# Estimates from a network trained on simulations for known or invented materials

We ran ML-r²SCAN+rVV10 on Ba6Ni2Sn (#69) and found that its bare plasma frequency ωpl is 2.0 eV.